melt-quenched amorphous Hf0.54Al0.46O1.038N0.488 by ML-r²SCAN+rVV10 (remark: a learned potential made the glass) => Young's modulus 166 GPa
melt-quenched amorphous Hf0.95Al0.05O0.967N0.672 by ML-r²SCAN+rVV10 (remark: a learned potential made the glass) => Young's modulus 166 GPa